Estimated by a model fitted to DFT

formula  symmetry  system  theory  remark  result
zinc-blende AlAs  F-43m  La on Al's site next to interstitial Ni  estimated HSE06  -  complex binding energy for neutral pair from neutral constituents (isolated defects minus complex) 0.19 eV
β-gallium oxide  C2/m  B(Ga)–Si(Ga)  estimated HSE06  -  complex binding energy for (B(Ga)-Si(Ga))•• formed from B(Ga)• + Si(Ga)• (isolated defects minus complex) -0.13 eV
wurtzite aluminum nitride  -  Fe(Al)–Si(Al)  ML-estimated HSE06  -  complex binding energy for (Fe(Al)-Si(Al))• formed from Fe(Al)× + Si(Al)• (isolated defects minus complex) 0.04 eV
zinc-blende GaAs  F-43m  W on Ga's site next to interstitial F  estimated HSE06  shallow levels aren't counted  acceptor level (0/1-) above E_v 1.28 eV
2H-WSe2  P63/mmc  Al on W's site next to O on Se's site  ML-HSE06  shallow levels aren't counted  acceptor level (0/1-) above E_v 0.15 eV
α-quartz SiO2  P3221  C on Si's site next to Y on Si's site  estimated HSE06  shallow levels aren't counted  double donor level (2+/1+) below E_c 7.71 eV
4H-silicon carbide  P63mc  vacancy-mediated N diffusion on the C sublattice, charge state -2  estimated HSE06  -  migration barrier 3.78 eV
bixbyite indium oxide  Ia-3  interstitial Ta (Ta(i)) diffusion, charge state +3  ML-r2SCAN  -  migration barrier 1.89 eV
ceria (CeO2)  Fm-3m  As(O)–v(Ce)  surrogate HSE06  -  complex binding energy for (As(O)-v(Ce))′′′′ formed from As(O)× + v(Ce)′′′′ (isolated defects minus complex) 1.65 eV
bixbyite yttrium oxide  Ia-3  vacancy-mediated As diffusion on the O sublattice, charge state -1  estimated r2SCAN  -  migration barrier 2.9 eV
α-gallium nitride  -  Hf(Ga)–Re(Ga)  ML-predicted HSE06  -  complex binding energy for (Hf(Ga)-Re(Ga))••• formed from Hf(Ga)• + Re(Ga)•• (isolated defects minus complex) -0.75 eV
fluorite-type calcium fluoride  Fm-3m  interstitial Sn (Sn(i)) diffusion, charge state 0  surrogate r2SCAN  -  migration barrier 0.97 eV
anatase titanium dioxide  I41/amd  Cl(O)–N(O)  estimated HSE06  shallow levels aren't counted  transition level (6+/0) above E_v 2.06 eV
α-alumina  -  Cl(O)–Cu(i)  ML-predicted HSE06  -  complex binding energy for (Cl(O)-Cu(i))•• formed from Cl(O)• + Cu(i)• (isolated defects minus complex) -0.01 eV
HfSiO4 (hafnium silicate)  I41/amd  Al(Si)–Y(Si)  surrogate HSE06  -  complex binding energy for neutral pair from neutral constituents (isolated defects minus complex) 0.62 eV
zinc blende indium phosphide  F-43m  vacancy-mediated Ag diffusion on the In sublattice, charge state -5  ML-estimated HSE06  -  migration barrier 1.77 eV